| Formula | Space group | Case | Method | Result |
|---|---|---|---|---|
| AgTa(VO4)2 | C2/m | - | ML-HSE06 | optical polarizability 21 Å³ per formula unit |
| Na2Sc2PuS6 | C2/m | - | ML-r²SCAN+rVV10 shifted to the HSE06 gap | Δn(λ → ∞) 0.3 |
| ordered MgTe0.5S0.5 | P6_3/mmc | - | ML-r²SCAN+rVV10 | B/G ratio 1.7 |
| Hf5Ge3 | I4/mcm | - | ML-r2SCAN | ε2 at 5 eV excluding the intraband (Drude) term 11 |
| KAuTe5 | Ibam | - | ML-r2SCAN | estimated ∂Eg/∂(ln V) 2.9 eV |
| MoSc7 | I4/mmm | - | ML-r2SCAN | second-order elastic constant C12 39 GPa |
| Cr3AlC2 | P6_3/mmc | - | ML-r2SCAN | vibrational Helmholtz energy A_vib at 50 K 69 meV/atom |
| MgBe3Se4 | I-42m | at 300 K | ML-r2SCAN | heat-capacity-weighted anharmonic phonon linewidth as a percentage of frequency 0.4 |